Learned estimates of DFT results for known or invented materials:

- AgPbF4 [I4/mcm]: ML-r²SCAN shifted to the HSE06 gap ideal solar cell efficiency for a 0.5 μm thick absorber with direct absorption only 13.8 %